These calculated values have been blurred a little, so none is exact

{"formula": "diamond-cubic Ge", "sg": "Fd-3m", "case": "vacancy of Ge next to interstitial Li", "xc": "approximate HSE06", "remark": "the atom fills the vacancy", "binding energy Eb (v(Ge)²⁻ + Li(i)⁺ ⇌ (v(Ge)-Li(i))⁻, positive if bound) [eV]": 1.16}
{"formula": "4H-SiC", "sg": "P63mc", "case": "Be on Si's site next to Mg on Si's site", "xc": "approximate HSE06", "remark": "Be_Si–Mg_Si(-4) may not be converged", "binding energy Eb (Be(Si)²⁻ + Mg(Si)²⁻ ⇌ (Be(Si)-Mg(Si))⁴⁻, positive if bound) [eV]": -1.35}
{"formula": "diamond cubic Si", "sg": "Fd-3m", "case": "Au on Si's site next to Bi on Si's site", "xc": "approximate HSE06", "binding energy Eb (Au(Si)⁻ + Bi(Si)⁺ ⇌ (Au(Si)-Bi(Si))⁰, positive if bound) [eV]": 0.98}
{"formula": "tetragonal SrTiO3", "case": "Al-vacancy pair (Al(Ti)–v(O))", "xc": "approximate HSE06", "remark": "sensitive to the host's soft mode; the perfect host can distort, which the reference lacks", "binding energy Eb (Al(Ti)⁰ + v(O)²⁺ ⇌ (Al(Ti)-v(O))²⁺, positive if bound) [eV]": 0.06}
{"formula": "2H-WSe2", "sg": "P63/mmc", "case": "O on Se's site next to Re on W's site", "xc": "approximate HSE06", "remark": "the donor level of Re_W is probably too deep", "binding energy Eb (O(Se)⁰ + Re(W)⁻ ⇌ (O(Se)-Re(W))⁻, positive if bound) [eV]": 0.06}
{"formula": "α-Al2O3", "case": "Ge-N pair (Ge(Al)–N(O))", "xc": "approximate HSE06", "binding energy Eb (Ge(Al)⁺ + N(O)⁺ ⇌ (Ge(Al)-N(O))²⁺, positive if bound) [eV]": -0.44}
{"formula": "diamond (C)", "case": "Al–vacancy pair (Al(C)–v(C))", "xc": "approximate HSE06", "binding energy Eb (Al(C)⁰ + v(C)⁰ ⇌ (Al(C)-v(C))⁰, positive if bound) [eV]": 7}
{"formula": "wurtzite AlN", "sg": "P63mc, #186", "case": "Ge-vacancy pair (Ge(Al)–v(N))", "xc": "approximate HSE06", "binding energy Eb (neutral pair from neutral constituents, positive if bound) [eV]": 3.39}
{"formula": "beta-Ga2O3", "sg": "C2/m, #12", "case": "S-Li pair (S(O)–Li(i))", "xc": "approximate HSE06", "binding energy Eb (neutral pair from neutral constituents, positive if bound) [eV]": -0.18}
{"formula": "cubic ZnS", "case": "Ag-H pair (Ag(Zn)–H(i))", "xc": "approximate HSE06", "binding energy Eb (Ag(Zn)⁰ + H(i)⁺ ⇌ (Ag(Zn)-H(i))⁺, positive if bound) [eV]": 1.06}
{"formula": "monoclinic HfO2", "case": "Ca-N pair (Ca(Hf)–N(O))", "xc": "approximate HSE06", "remark": "the host may rearrange around Ca_Hf(0)", "binding energy Eb (neutral pair from neutral constituents, positive if bound) [eV]": 2.56}
{"formula": "alpha-quartz GeO2", "sg": "P3121, #152", "case": "Si-vacancy pair (Si(Ge)–v(Ge))", "xc": "approximate HSE06", "remark": "Si_Ge–v_Ge(0) has rearranged away from the named sites; the host may rearrange around Si_Ge–v_Ge(0); Si_Ge–v_Ge can rearrange into a lower defect; v_Ge can rearrange into a lower defect", "binding energy Eb (Si(Ge)⁰ + v(Ge)⁰ ⇌ (Si(Ge)-v(Ge))⁰, positive if bound) [eV]": 0.47}
{"formula": "rutile TiO2", "case": "vacancy-H pair (v(O)–H(i))", "xc": "approximate HSE06", "remark": "sensitive to the host's soft mode; the atom fills the vacancy", "binding energy Eb (v(O)⁰ + H(i)⁰ ⇌ (v(O)-H(i))⁰, positive if bound) [eV]": 0.88}
{"formula": "rhombohedral LaAlO3", "sg": "R-3c", "case": "Ca on La's site next to a vacancy of O", "xc": "approximate HSE06", "binding energy Eb (EF at midgap, positive if bound) [eV]": 0.32}
{"formula": "m-ZrO2", "case": "Al-Sr pair (Al(Zr)–Sr(Zr))", "xc": "approximate HSE06", "remark": "the host may rearrange around Al_Zr–Sr_Zr(0); the host may rearrange around Al_Zr(+1); the host may rearrange around Sr_Zr(+2)", "binding energy Eb (Fermi level at the host's own trapped hole's level, positive if bound) [eV]": 0.73}
{"formula": "wurtzite GaN", "sg": "P63mc, #186", "case": "Mg-vacancy pair (Mg(Ga)–v(N))", "xc": "approximate HSE06", "binding energy Eb (Mg(Ga)⁻ + v(N)³⁺ ⇌ (Mg(Ga)-v(N))²⁺, positive if bound) [eV]": 1.63}
{"formula": "2H-MoS2", "case": "F-O pair (F(S)–O(S))", "xc": "approximate HSE06", "binding energy Eb (F(S)⁰ + O(S)⁰ ⇌ (F(S)-O(S))⁰, positive if bound) [eV]": 0.38}
{"formula": "β-Si3N4", "sg": "P63/m, #176", "case": "P-Ti pair (P(Si)–Ti(Si))", "xc": "approximate HSE06", "remark": "some electrons of P_Si–Ti_Si(-5) may be the host's own; P_Si–Ti_Si(-5) may not be converged; some electrons of P_Si(-3) may be the host's own", "binding energy Eb (EF at the CBM, positive if bound) [eV]": -0.85}
{"formula": "alpha-quartz SiO2", "sg": "P3221", "case": "Zr on Si's site next to interstitial O", "xc": "approximate HSE06", "binding energy Eb (Zr(Si)⁰ + O(i)⁺ ⇌ (Zr(Si)-O(i))⁺, positive if bound) [eV]": 1.32}
{"formula": "zinc-blende CdTe", "sg": "F-43m", "case": "vacancy of Te next to interstitial H", "xc": "approximate HSE06", "binding energy Eb (v(Te)⁰ + H(i)⁺ ⇌ (v(Te)-H(i))⁺, positive if bound) [eV]": 1.29}
{"formula": "rutile SnO2", "sg": "P42/mnm", "case": "vacancy of O next to interstitial H", "xc": "approximate HSE06", "remark": "the atom fills the vacancy", "binding energy Eb (neutral pair from neutral constituents, positive if bound) [eV]": 0.37}
{"formula": "HfZrO4", "sg": "Pc", "case": "Al on Zr's site next to interstitial H, an ordered alloy", "xc": "approximate HSE06", "binding energy Eb (EF at midgap, positive if bound) [eV]": 0.7}
{"formula": "wurtzite ZnO", "sg": "P63mc, #186", "case": "N-Sn pair (N(O)–Sn(Zn))", "xc": "approximate HSE06", "binding energy Eb (EF at midgap, positive if bound) [eV]": 1.46}
{"formula": "A-La2O3", "case": "Zr-O pair (Zr(La)–O(i))", "xc": "approximate HSE06", "remark": "a level of Zr_La(0) may be missing", "binding energy Eb (neutral pair from neutral constituents, positive if bound) [eV]": 2.22}
{"formula": "Cu2O", "sg": "Pn-3m, #224", "case": "Cl-vacancy pair (Cl(O)–v(O))", "xc": "approximate HSE06", "remark": "the host may rearrange around Cl_O(-1)", "binding energy Eb (Cl(O)⁻ + v(O)⁰ ⇌ (Cl(O)-v(O))⁻, positive if bound) [eV]": 0.64}
{"formula": "InGaZnO4", "sg": "P2/m, #10", "case": "N-N pair (N(O)–N(O)), chemically ordered alloy", "xc": "approximate HSE06", "remark": "N_O–N_O(+4) can rearrange into a lower defect; N_O–N_O(+4) may not be converged; N_O(+5) may not be converged", "binding energy Eb (EF at the VBM, positive if bound) [eV]": -1.25}